Crystal & Symmetry & System & Method & Remark & Result \\
\hline
amorphous As54Al46 oxynitride with 39% N & - & - & ML-HSE06 & a learned potential made the glass & predicted band gap including tail states 3.51 eV \\
SnSc$_{5}$Te$_{4}$ & I4/m, no. 87 & diffusion of interstitial Te, path: the easiest & ML-r2SCAN on a learned potential's paths & - & migration energy ΔE$_{m}$ 0.36 eV \\
SrLa2Y2O7 & I4/mmm & - & ML-HSE06 & - & E$_{form}$ -3.38 eV atom⁻¹ \\
amorphous Ni65Y28Al7 oxide & - & - & ML-r2SCAN+rVV10 & a learned potential made the glass & Young's modulus 106 GPa \\